Task: estimate the ML-r2SCAN+rVV10 result for Cu2AsPH6C8O2 (Cc).
Answer: hole effective mass mp* 3.4 m0

Q: What does ML-r2SCAN give for the Er4BSe3(131) surface (Cmmm)?
A: The E_surf is 0.78 J/m².